Output of a DFT surrogate (not first-principles results)

Q: What does ML-r²SCAN give for Zr5Mn3O in P63/mcm?
A: The electron-phonon resistivity at 300 K is 152 μΩ·cm.

Task: estimate the ML-r²SCAN with HSE06 band edges result for a nitrogen-on-gallium antisite defect in GaSi$_{3}$N$_{5}$ in P$\bar{6}$ (remark: further charges may be stable).
Answer: (0/−1) defect level above the top of the valence band 2.20 eV

Q: What does an ML model of an optimally tuned hybrid with spin-orbit coupling give for ScAlCdS$_{4}$ in P$\bar{4}$2m?
A: The predicted bandgap is 3.86 eV.

Task: estimate the ML-r²SCAN+rVV10 result for the NbC (100)–1L-GeSe interface.
Answer: unrelaxed interfacial cleavage energy 0.84 J m-2

Q: What does ML-DD-RSH-CAM give for a phosphorus vacancy in Ba$_{3}$P$_{4}$ in Fdd2 (remark: further charges may be stable)?
A: The (+1/0) defect level above the top of the valence band is 1.22 eV.

Q: What does ML-r²SCAN+rVV10 with HSE06 band edges give for P4bm Ba$_{2}$TiSi$_{2}$O$_{8}$ (100) with a Pm$\bar{3}$m LuPd (110) overlayer (remark: this method failed a lab check)?
A: The electron injection barrier is 0.84 eV.

Q: What does an ML model of the study of a defect (r²SCAN, against HSE06's band edges) give for nitrogen on the silicon site in Ag$_{6}$SiO$_{4}$(SO$_{4}$) in I4$_{1}$/amd (remark: further charges may be stable)?
A: The energy of formation of the defect with the Fermi energy at the gap centre, in the growth limit that favours it is 3.90 eV.

Task: estimate the ML-r²SCAN+rVV10 with HSE06 band edges result for the TaS$_{2}$–1L-SnSe$_{2}$ interface (remark: this method failed a lab check).
Answer: electron injection barrier 0.92 eV

Task: estimate the ML-r²SCAN result for TiCr$_{2}$/F-terminated diamond (111).
Answer: interfacial energy σ -3.60 J m-2

Q: What does ML-r²SCAN give for LiCrHfS$_{4}$ in Cm?
A: The B$_{0}$ is 45.9 GPa.

Q: What does ML-HSE06 give for MoF$_{4}$ in P4$_{2}$/mnm?
A: The high-frequency relative permittivity is 2.55.

Q: What does an ML model of a dielectric-dependent hybrid + SOC give for β-Al1.5In0.5O3/β-Al0.5In0.25Ga1.25O3 on β-Al0.5Ga1.5O3(001) (remark: this method failed a lab check)?
A: The ΔE$_{v}$ (β-Al$_{1.5}$In$_{0.5}$O$_{3}$ relative to β-Al$_{0.5}$In$_{0.25}$Ga$_{1.25}$O$_{3}$) is -0.30 eV.

Q: What does ML-HSE06 give for LaBi3O6 in P21?
A: The high-frequency relative permittivity is 4.91.

Q: What does ML-r²SCAN+rVV10 give for Cd(0001) on LiNbO3(11−20) (lithium niobate structure) (remark: this method failed a lab check)?
A: The interfacial work of separation is 0.43 J m-2.

Task: estimate the ML-HSE06 result for weberite-type Ho$_{3}$TaO$_{7}$.
Answer: high-frequency relative permittivity 3.94

Q: What does an ML model of a dielectric-dependent hybrid + SOC give for the junction between LaAl$_{x}$Lu$_{1-x}$O$_{3}$ (x = 0.25) and Ba$_{x}$Pb$_{1-x}$TiO$_{3}$ (x = 0.5) (substrate: SmScO$_{3}$(001)) (remark: this method failed a lab check)?
A: The ΔE$_{c}$ (Ba$_{0.5}$Pb$_{0.5}$TiO$_{3}$ relative to LaAl$_{0.25}$Lu$_{0.75}$O$_{3}$) is -3.48 eV.

Q: What does ML-r²SCAN+U give for a neutral copper vacancy in Cu$_{23}$O$_{12}$ in P222 (Cu-rich conditions)?
A: The formation energy E$_{f}$ is 0.12 eV.

Task: estimate the ML-r²SCAN result for a neutral oxygen vacancy in MnFeHf$_{2}$O$_{6}$ in P1 (O-rich conditions).
Answer: formation energy E$_{f}$ 6.02 eV

Task: estimate the ML-r²SCAN result for Ca3Zr24Ge3Pt2 in Pmmm.
Answer: bare plasma frequency ω$_{pl}$ 2.18 eV

Task: estimate the ML-r²SCAN result for BiScUO$_{6}$ in P4$_{1}$2$_{1}$2.
Answer: static ε$_{r}$ 30.9

Q: What does ML-r²SCAN give for the CoY–a-HfO$_{2}$ interface (remark: a learned potential made the glass)?
A: The work of separation with slabs frozen at the interface geometry is 3.14 J m-2.

Q: What does ML-r²SCAN+U give for ScTi$_{2}$MoO$_{6}$ in P6$_{3}$/mmc (absolute temperature 300 K)?
A: The phonon thermal conductivity of the isotopically pure crystal is 12.0 W/(m·K).

Q: What does ML-DD-RSH-CAM give for niobium on the hafnium site in ordered Hf$_{0.75}$Zr$_{0.25}$O$_{2}$ in I$\bar{4}$2m (remark: further charges may be stable)?
A: The (0/−1) defect level above the top of the valence band is 4.90 eV.

Task: estimate the ML-HSE06 result for a fluorine vacancy in TlMgGaF$_{6}$ in Imma (remark: further charges may be stable).
Answer: (+1/0) defect level above the top of the valence band 4.88 eV